Estimates for ideal, clean interfaces

orthorhombic CaAg(001)/hexagonal cobalt(0001) junction; ML-estimated r²SCAN+rVV10; work of separation per unit area: 2.4 J/m2
cubic lanthanum tristannide (111)/rhombohedral bismuth telluride (0001) junction; ML-estimated r²SCAN+rVV10 (remark: this method failed a lab check: work of separation); work of separation per unit area: 0.51 J/m2
osmium(0001) coating on zirconia(111) (baddeleyite type); ML-estimated r²SCAN+rVV10 (remark: this method failed a lab check: a work of adhesion's change between two substrates); interface separation energy: 1.56 J/m2
I4/mcm Fe2B(001) on Pnma Sr3SiO(010); ML-estimated r²SCAN+rVV10 (remark: this method failed a lab check: work of separation); work of separation per unit area: 1.91 J/m2
Pnnm PtGe2(101) on Fm-3m HfN(100); ML-estimated r²SCAN+rVV10; work of separation per unit area: 2.42 J/m2
trigonal silver subfluoride (10-10)/orthorhombic palladium diselenide (001) junction; ML-estimated r²SCAN+rVV10 (remark: this method failed a lab check: work of separation); work of separation per unit area: 0.89 J/m2
P42/mnm MoO2(100) on P63/mmc Tl(10-10); ML-estimated r²SCAN+rVV10; work of separation per unit area: 0.78 J/m2
hexagonal ruthenium(0001)/cubic argon(100) junction; ML-estimated r²SCAN+rVV10 (remark: this method failed a lab check: work of separation); work of separation per unit area: 0.17 J/m2
P6/mmm TaB2(10-11) on Fm-3m NiO(100); ML-estimated r²SCAN+rVV10 (remark: this method failed a lab check: work of separation); work of separation per unit area: 1.43 J/m2
Pnma TiB(001) on Pm-3m MgAg(111); ML-estimated r²SCAN+rVV10; work of separation per unit area: 2.49 J/m2
Pm-3n V3Si(100) on Pm-3m LaSn3(110); ML-estimated r²SCAN+rVV10; work of separation per unit area: 2.74 J/m2
P4/mmm Ba2Nb5O9(001) on F-43m CdSe(100); ML-estimated r²SCAN+rVV10 (remark: this method failed a lab check: work of separation); work of separation per unit area: 1.12 J/m2
cubic SrPd2(111)/Cu3Au-type PaIr3(111) junction; ML-estimated r²SCAN+rVV10; work of separation per unit area: 3.22 J/m2
tetragonal titanium trialuminide (001)/cubic LaPd3(100) junction; ML-estimated r²SCAN+rVV10; work of separation per unit area: 4.46 J/m2
tetragonal titanium trialuminide (112)/orthorhombic zinc germanium nitride (010) junction; ML-estimated r²SCAN+rVV10 (remark: this method failed a lab check: work of separation); work of separation per unit area: 2.78 J/m2
titanium dioxide (110) (P4_2/mnm)/tetragonal zinc germanium arsenide (101) junction; ML-estimated r²SCAN+rVV10; work of separation per unit area: 0.5 J/m2
copper(111) coating on N-terminated antiperovskite-type Ti3AlN(111); ML-estimated r²SCAN+rVV10 (remark: this method has passed no lab check, and failed one on pairs that react); interface separation energy: 2.65 J/m2
A15 trichromium silicide (100)/hexagonal beryllium oxide (11-20) junction; ML-estimated r²SCAN+rVV10 (remark: this method failed a lab check: work of separation); work of separation per unit area: 1.31 J/m2
cubic yttrium monoselenide (100)/scheelite-type SrZnF4(001) junction; ML-estimated r²SCAN+rVV10 (remark: this method failed a lab check: work of separation); work of separation per unit area: 0.93 J/m2
hafnium(0001) coating on wurtzite-type zinc oxide (11−20); ML-estimated r²SCAN+rVV10 (remark: this method failed a lab check: a work of adhesion's change between two substrates); interface separation energy: 3.84 J/m2
bcc niobium(100)/cubic zirconia(110) junction; ML-estimated r²SCAN+rVV10 (remark: this method failed a lab check: work of separation); work of separation per unit area: 2.19 J/m2
MoSi2-type TaNi2(112)/face-centered cubic nickel(100) junction; ML-estimated r²SCAN+rVV10; work of separation per unit area: 4.72 J/m2
P63/mmc MnSb(10-11) on P4/mmm TiAlN2(001) [rock salt (100)]; ML-estimated r²SCAN+rVV10; work of separation per unit area: 1.78 J/m2
pyrochlore bismuth iridate (111)/trigonal InSiTe3(0001) junction; ML-estimated r²SCAN+rVV10 (remark: this method failed a lab check: work of separation); work of separation per unit area: 0.67 J/m2
face-centered cubic silver(110)/rhombohedral molybdenum diboride (10-11) junction; ML-estimated r²SCAN+rVV10; work of separation per unit area: 2.46 J/m2
orthorhombic YGe3(001)/tetragonal Y2BiO2(101) junction; ML-estimated r²SCAN+rVV10; work of separation per unit area: 1.13 J/m2
Cmcm Hf3AlN(010) on I4/mmm Pt2Si(112); ML-estimated r²SCAN+rVV10; work of separation per unit area: 4.49 J/m2
tetragonal Mo3B2(201)/CrB-type nickel monoboride (010) junction; ML-estimated r²SCAN+rVV10; work of separation per unit area: 3.68 J/m2
α-Ti2Se(100)/orthorhombic YGe(111) junction; ML-estimated r²SCAN+rVV10; work of separation per unit area: 2.27 J/m2
hexagonal molybdenum monocarbide (11-20)/WC-type molybdenum phosphide (10-10) junction; ML-estimated r²SCAN+rVV10; work of separation per unit area: 3.11 J/m2
orthorhombic ruthenium diarsenide (010)/hexagonal aluminum nitride (11-20) junction; ML-estimated r²SCAN+rVV10; work of separation per unit area: 1.53 J/m2
monoclinic niobium ditelluride (20-1)/orthorhombic iron diphosphide (010) junction; ML-estimated r²SCAN+rVV10 (remark: this method failed a lab check: work of separation); work of separation per unit area: 0.54 J/m2